All values below are estimates from a machine-learned model of what the named method would give, not calculations or measurements. Some random noise has been added.

In this work, the impurity-modified work of separation for a layer of Co(0001) on a substrate of Y2SiO5(-111) (X2 oxyorthosilicate type) with a sheet density of 4.0e14 N atoms per cm² sandwiched between them (remark: this method failed a lab check: a work of adhesion's change between two substrates) at the ML-estimated r²SCAN+rVV10 level is 0.88 J/m2.
The ML-estimated r²SCAN functional places the relaxed work of separation (impurity left on the energetically preferred surface) for the Ir(111)-on-RuO2(110) (rutile type) interface carrying Cl impurities at 3.8e14 cm⁻² (remark: not checked against measurements) at 0.2 J/m2.
Density functional theory with ML-estimated r²SCAN puts the relaxed separation work for LaAlO3(11-20) (rhombohedral perovskite type) coated with W(110), with O at a coverage of 0.58 ML at the boundary (remark: not checked against measurements) at 1.5 J/m2.
Based on ML-estimated r²SCAN, the film-substrate work of separation (including relaxation, with the impurity remaining on the surface where it is more stable) for the W(110)/B-terminated HfB2(0001) (aluminium diboride type) boundary decorated with 5.9 atoms of S per square nanometre (remark: not checked against measurements) is estimated at 0.1 J/m2.
